At the ML model of the study of adsorption in HSE06 (starting from r2SCAN's structures) level, the (100) face of Tc-Fe compound Tc17Fe12 in I-43m shows an adsorption energy of H by HSE06 of -0.9 eV.
At the ML-RPBE level, the (001) face of Er-Mg-Pt compound ErMgPt6 in P4/mmm shows an adsorption energy of H by RPBE of -0.5 eV.
At the ML model of the study of adsorption in HSE06 (starting from r2SCAN's structures) level, the (001) face of rubidium iron fluoride (Rb2FeF5) in Pnma shows an adsorption energy of CO by HSE06 of 0.0 eV.
At the ML-r²SCAN level, the (101) face of gold germanide (Au8Ge) in I4/mmm shows an adsorption energy of S by r2SCAN of -0.5 eV.
At the ML-r²SCAN level, the (10-14) face of Sr4GeSi in R-3m shows an adsorption energy of H by r2SCAN of -0.4 eV.
At the ML-r²SCAN level, the (110) face of ONiGe2 in Pmc21 shows an adsorption energy of H by r2SCAN of -0.3 eV.
At the ML model of the study of adsorption in HSE06+D4 (starting from r2SCAN+rVV10's structures) level, the (110) face of iron ruthenium oxide (Fe3Ru4O12) in Im-3 shows an adsorption energy of CO by HSE06+D4 of -1.8 eV.
According to ML-r²SCAN, the (10-10) face of scandium zinc gallium germanide (Sc3ZnGa3Ge2) in P-62m has an adsorption energy of S by r2SCAN of -2.4 eV.